Estimates, from a fitted model

Columns: ML-estimated lattice constant c [Å]; ML-estimated mean atomic volume [Å³/atom]; ML-estimated thermal conductivity λ [W/(m K)]
Sr3Bi2H2O5 (space group I4/mmm) 15.3 17.32 1.88
MnRuSn (space group P-62m) 4.53 16.64 7.4
InCoNi (space group P6_3/mmc) 4.97 13.69 19.1
YbMnBi2 (space group P4/nmm) 11.0 27.4 8.2
ZnO0.5S0.5 (space group P63mc) 7.4 15.57 10.5
Cs0.05K0.95SbP2O8 (space group R-3) 15.0 14.06 3.53
LuTlS2 (space group R-3m) 23.8 24.8 1.42
Mn0.75Zn0.25TiO3 (space group R-3) 13.9 10.98 2.81
BaHfTi3O9 (space group P-6c2) 10.2 13.52 1.63
CeAg3B2 (space group P6/mmm) 6.0 15.87 16.4
Nd3Mo(ClO2)3 (space group P6_3/m) 5.5 15.52 1.56
HoO2Ta2 (space group P4/mbm) 6.4 14.15 15.5
GdLaSi3 (space group I4mm) 12.8 21.1 14.1
Ca2Fe2S2OF2 (space group I4/mmm) 17.8 15.15 2.71
Tm2NiN1.2C0.8 (space group P6_3mc) 11.1 14.05 13.0
MnAl2 (space group P4/mmm) 5.1 14.27 21.4
EuOs3Ge7 (space group R-3c) 10.3 17.26 3.80
Al4Dy2Ge2Ir (space group I4/mmm) 20.8 18.97 16.6
Pd2Rh (space group I4/mcm) 5.7 14.42 79
Gd2Cu2Sc (space group P4/mbm) 5.1 22.4 9.0
EuFe2As1.1P0.9 (space group I4/mmm) 11.5 17.33 3.27
KNdS2Ge9 (space group P3_121) 11.7 23.2 2.21
PrFeGe (space group P4/nmm) 7.1 20.2 3.30
CrFeB (space group P6_3/mmc) 5.1 9.24 18.9